Wherever a method is named below, the value is a machine-learned estimate of what it would give, not a calculation or measurement. Some random noise has been added.

In this work, the pairing energy (isolated neutral defects minus neutral pair, positive if bound) for an extra Ni atom on the monolayer with Pt occupying one Mo site as its nearest neighbour in ML MoS2 at the ML-hybrid DFT (HSE06) level is 2.4 eV.
ML-DFT (r2SCAN) puts the relaxed separation work (lower of the values for leaving the impurity on the film or on the substrate) for the Ir (001)/ZrO2 (-111) (baddeleyite type) interface with N at 0.50 monolayer coverage (remark: not checked against measurements) at 0.6 J/m2.
Modelling Sb on O's site next to interstitial Li in wurtzite BeO (P63mc) with ML-hybrid DFT (HSE06), one finds that the complex binding energy for neutral defects (isolated defects minus complex) is 3.8 eV.
With ML-hybrid DFT (HSE06), the pairing energy (isolated defects minus complex) for neutral pair from neutral constituents for a nearest-neighbor Cl_C–Ru_i pair in 3C-carborundum (F-43m, cubic) is about 2.0 eV.
